None of the values below was calculated or measured; each is a machine-learned estimate of what the named method would yield. Some random noise has been added.

This section concerns a single Zn interstitial placed at the Au (fcc)-on-Si(110) interface (remark: an idealized interface), whose energy of segregation (dopant at the optimal interface site minus dopant in the semiconductor) in ML-r2SCAN is about -2.7 eV.
Evaluating the bulk-to-interface transfer energy (dopant energy at the best interface site minus that in the semiconductor) for Ga occupying one Si site located at the Si(001)/Ir boundary (remark: an idealized interface) with ML-r2SCAN gives -1.3 eV.
Checked the ML-r2SCAN interface segregation energy (referenced to the dopant inside the semiconductor, negative if the best interface site attracts it) for an extra F atom between lattice sites where TiSi (FeB type) meets SiGe(110) (remark: an idealized interface) and got about -1.3 eV.
Property: bulk-to-interface transfer energy (dopant energy at the best interface site minus that in the semiconductor); system: Nb3Pt on Si(001) with the Ge-on-Si substitution at the interface (remark: an idealized interface); ML-r2SCAN value: 0.0 eV.
The table lists the ML-r2SCAN interface segregation energy (lowest-energy interface site minus semiconductor bulk site) for an extra Cu atom between lattice sites at the junction of WSi2 and SiGe(001) (remark: an idealized interface) as about -1.9 eV.
The segregation energy obtained with ML-r2SCAN for the Er/Si(111) interface with a substitutional Bi atom (remark: an idealized interface) is -0.66 eV.
The value we adopt for the ML-r2SCAN best-site segregation energy of one Te atom in place of a host Si atom located at the SiGe(001)/NbIr (relaxed from COD 2310164) boundary (remark: an idealized interface) is about -1.9 eV.
If you need the dopant segregation energy (best interface site relative to the semiconductor interior, negative if the interface is preferred) for the TixSi1−xO2 (x = 0.8)/SiGe(001) heterointerface hosting the Ti_i defect (remark: an idealized interface; a learned potential made the glass), ML-r2SCAN gives -4.2 eV.
Method: ML-r2SCAN; property: interface segregation energy; structure: interstitial vanadium at the Rh (fcc)/Ge(110) interface (remark: an idealized interface); value: -3.60 eV.
Density functional theory with ML-r2SCAN puts the interfacial segregation energy (energy at the preferred interface site, taking the semiconductor interior as zero) for the CuAl2/Ge(110) heterointerface hosting N at an interstitial site (remark: an idealized interface) at about -4.4 eV.
The interfacial segregation energy (energy at the preferred interface site, taking the semiconductor interior as zero) that ML-r2SCAN assigns to Y0.8Al0.2O1.5 on Si(001) with one Al atom in place of a host Si atom at the interface (remark: an idealized interface; a learned potential made the glass) is -1.0 eV.
